Estimates, from a fitted model

Columns: ML-estimated static dielectric constant; ML-estimated band gap [electron-volts]; ML-estimated bulk modulus [GPa]; ML-estimated melting point [K]
SrZrGe<sub>3</sub>O<sub>9</sub> is 9.9 5.16 103 1800
La<sub>0.24</sub>Ca<sub>0.76</sub>MnO<sub>3</sub> is 29.4 1.55 181 1900
Ca3(BiO3)2 is 16.0 3.20 59 1500
Ge<sub>2</sub>N<sub>2</sub>S is 8.6 3.13 71 1400
BaSiCO<sub>5</sub> is 7.5 7.06 66 1400
Ge<sub>3</sub>B<sub>2</sub>O<sub>9</sub> is 5.6 5.55 60 1200
SbO2F is 12.1 3.57 64 1200
Cs<sub>3</sub>OI is 9.5 2.54 14.8 770
Ba<sub>2</sub>Mg<sub>0.9</sub>Zn<sub>0.1</sub>WO<sub>6</sub> is 18.7 3.64 135 2200
Li<sub>2</sub>Ti(HO)<sub>6</sub> is 9.8 4.58 39.9 690
NdTiS3 is 20.1 0.46 83 1700
chalcopyrite BeGeP<sub>2</sub> is 10.7 1.84 93 1600
Ca4Sb2WO12 is 21.4 3.88 138 1900
Sb2Cd2.6Be0.4 is 25.8 0.34 47.5 800
Gd1.98Y0.02MnCoO6 is 17.6 1.43 174 1800
P4mm BaSi<sub>0.6</sub>Sn<sub>0.4</sub>O<sub>3</sub> is 13.5 4.44 108 1900
Sm3NbH14 is 15.3 2.21 66 1100
Sr<sub>2</sub>NaInB<sub>4</sub>O<sub>10</sub> is 9.1 4.46 73 1500
Cd<sub>0.94</sub>Zn<sub>0.06</sub>O is 18.7 2.57 146 1500
Ba<sub>2</sub>PBrO<sub>4</sub> is 9.4 5.89 54 1700
Sr<sub>5</sub>Ta<sub>2</sub>Sb<sub>2</sub>O<sub>15</sub> is 21.9 4.19 140 2100
Na<sub>3</sub>YbTiO<sub>5</sub> is 15.1 3.71 94 1800
YbTiNbO<sub>6</sub> is 27.2 3.85 164 2200
AuBrO is 8.5 1.30 38.5 640